Surrogate-model predictions for materials that may not exist (not first-principles results).

Compound	Space group	Theory	Static dielectric constant
TiGeWO6	P1, No. 1	ML-r²SCANh	37.2
Gd2Hf2O7	C2/m	ML-r2SCAN meta-GGA	10.8
NiGa2O4	P-4m2, No. 115	ML-r²SCAN+rVV10 and PBEsol+U	10.5
Tl2MnF6	F-43m	ML-r2SCAN meta-GGA	16.7
K4FeTe3	P213, No. 198	ML-r2SCAN meta-GGA	8.2
La2Cu2Te2S	C2221	ML-r²SCAN and r²SCAN+rVV10	19.4
WOBr4	I4, No. 79	ML-r²SCAN and r²SCAN+rVV10	9.8
CoAl(BO3)2	R-3, No. 148	ML-r²SCAN+U, with HSE06's ε∞	7.9
ZnSn4O9	P4/n	ML-r²SCAN+U, with HSE06's ε∞	11.5
Ca2TeSe	R-3m, No. 166	ML-r²SCAN and r²SCAN+rVV10	11.2
Zn2SnAs2Se	I-4m2, No. 119	ML-r²SCAN+rVV10	13.6
KGeTe3	P-1	ML-r2SCAN meta-GGA	14.0
Ba3La4O9	Cc, No. 9	ML-HSE06 hybrid DFT	32.7
Li4ZnTeO6	C2, No. 5	ML-r2SCAN meta-GGA	14.8
Sr2FeInO5	Imma, No. 74	ML-r²SCAN+U and HSE06	16.6
BaCa5O6	C2/m, No. 12	ML-PBE0	21.5
AgNiFeF6	P-31c, No. 163	ML-r²SCAN+U and HSE06	6.13
NiAlTeO6	Pc	ML-r²SCAN+U, with HSE06's ε∞	12.2
V2CoAg2Ge3O12	P-1, No. 2	ML-r²SCAN+U, with HSE06's ε∞	12.5
CdTe	R3m	ML-r²SCAN and r²SCAN+rVV10	10.2
ZrV2O6	Pca21, No. 29	ML-r²SCAN+U and HSE06	38.9
LaWCrO6	P-31c	ML-r²SCAN and HSE06	24.7
Mg3Be4P4S	R-3m	ML-r²SCAN+rVV10 and HSE06	15.4
Pr2ScNbO7	Imma	ML-r2SCAN meta-GGA	47.9
K2Te2O7	P2/m, No. 10	ML-r2SCAN meta-GGA	10.3
AgIO4	I41/a, No. 88	ML-r2SCAN meta-GGA	10.5
CuC3NH4At	P-1, No. 2	ML-r²SCAN and r²SCAN+rVV10	5.05
ScTlGe2O6	C2/c, No. 15	ML-r²SCAN+U and HSE06	15.6
Sc4In2Sn3O15	Cmcm	ML-PBEsol+U	16.7
BaCdSiO4	Ama2, No. 40	ML-r2SCAN meta-GGA	9.9
Sr2RuO4	P21/c, No. 14	ML-HSE06 hybrid DFT	14.5
K2CdSiO4	Pca21, No. 29	ML-r2SCAN meta-GGA	7.9